Values estimated by a neural network for materials that may not exist (not first-principles results).

amorphous Al39Si29Hf26La6 oxide
functional: ML-r2SCAN+rVV10
remark: a learned potential made the glass
E_form: -3.31 eV per atom

amorphous 80TiO2·14PbO·6ZrO2
functional: ML-r2SCAN+rVV10
remark: a learned potential made the glass
E_form: -3.15 eV per atom

amorphous Ni77O23 at 2.340 g/cm³
functional: ML-r2SCAN+rVV10
remark: a learned potential made the glass
E_form: -0.17 eV per atom

a-Si0.73Ti0.2La0.07O0.73N0.823
functional: ML-r2SCAN+rVV10
remark: a learned potential made the glass
E_form: -2.04 eV per atom

a-Ge36Se64
functional: ML-r2SCAN+rVV10
remark: a learned potential made the glass
E_form: -0.19 eV per atom

amorphous 57Al2O3·43La2O3
functional: ML-r2SCAN+rVV10
remark: a learned potential made the glass
E_form: -3.48 eV per atom

a-Si28C28N19H25 (mass density 2.798 g cm⁻³)
functional: ML-r2SCAN+rVV10
remark: a learned potential made the glass
E_form: -0.25 eV per atom

amorphous Mg88Sr12 oxide
functional: ML-r2SCAN+rVV10
remark: a learned potential made the glass
E_form: -2.84 eV per atom

amorphous Al46Si32Ba22 oxynitride with 36% N
functional: ML-r2SCAN+rVV10
remark: a learned potential made the glass
E_form: -2.46 eV per atom

a-Sn4As68Sb4Te24
functional: ML-r2SCAN+rVV10
remark: a learned potential made the glass
E_form: 0.11 eV per atom

amorphous Ge52Sn32P16 oxide
functional: ML-r2SCAN+rVV10
remark: a learned potential made the glass
E_form: -1.80 eV per atom

amorphous Zr59La22Ta19 oxide
functional: ML-r2SCAN+rVV10
remark: a learned potential made the glass
E_form: -3.59 eV per atom

amorphous 79.3SiO2·10.3B2O3·4.6Al2O3·5.7BaO
functional: ML-r2SCAN+rVV10
remark: a learned potential made the glass
E_form: -2.94 eV per atom

a-B16Te84
functional: ML-r2SCAN+rVV10
remark: a learned potential made the glass
E_form: 0.08 eV per atom

amorphous 51BaO·33HfO2·16SiO2
functional: ML-r2SCAN+rVV10
remark: a learned potential made the glass
E_form: -3.40 eV per atom

amorphous Si34Al5Se47Te14
functional: ML-r2SCAN+rVV10
remark: a learned potential made the glass
E_form: -0.32 eV per atom